# Approximate values from a learned model for possibly hypothetical materials (not calculations)

At the ML-r2SCAN+U level, Ca5Mn4FeO10 (C2/m) shows an electron effective mass of 0.89 electron masses.

At the ML-DFT (r2SCAN) level, non-crystalline GeSbS (atomic ratio Ge:Sb:S = 21:48:31) (remark: a learned potential made the glass) shows a static dielectric constant of 28.5.